Calculated results with some random noise added

{"formula": "Ru", "sg": "P63/mmc", "case": "C interstitial, hcp", "xc": "approximate r2SCAN", "rate-limiting migration barrier (along [0 0 1]) [eV]": 1.39}
{"formula": "bulk 2H-WS2", "case": "Ta on W's site next to interstitial H", "xc": "approximate HSE06", "binding energy in the neutral charge state [eV]": 1.77}
{"formula": "litharge-type SnO", "case": "vacancy on the O site beside a K_Sn substitution", "xc": "approximate HSE06", "remark": "at or just beyond a band edge in HSE06", "ε(+1/-1) referenced to the valence band edge [eV]": 0.9}
{"formula": "α-GaN", "case": "C_N-Ga_i complex", "xc": "approximate HSE06", "binding energy with the Fermi level at mid-gap [eV]": 1.89}
{"formula": "4H-SiC", "case": "first-neighbour pair formed by a vacancy on the Si sublattice and C on the Si sublattice", "xc": "approximate HSE06", "remark": "C_Si–v_Si can rearrange into a lower defect", "ε(-1/-2) above the valence band maximum [eV]": 2.05}
{"formula": "α-quartz GeO2", "case": "Hf on Ge's site next to Y on Ge's site", "xc": "approximate HSE06", "remark": "Hf_Ge–Y_Ge(-1) is lower with its parts further apart; Y_Ge can rearrange into a lower defect", "fixed-charge binding energy (q = -1) [eV]": -0.45}
{"formula": "beta-Ga2O3", "case": "Si at a site normally held by Ga in the first coordination shell of the Ga vacancy", "xc": "approximate HSE06", "remark": "Si_Ga–v_Ga(+2) can rearrange into a lower defect; the host may rearrange around Si_Ga–v_Ga(+2); the host may rearrange around Si_Ga–v_Ga(+1); Si_Ga–v_Ga can rearrange into a lower defect", "transition level for +2/+1 relative to the VBM [eV]": 0.56}
{"formula": "silicon", "case": "extra F atom between lattice sites directly beside one Zn atom in place of a host Si atom", "xc": "approximate HSE06", "energy gain upon Zn_Si(-1) + F_i(+1) → Zn_Si–F_i(0) [eV]": 1.07}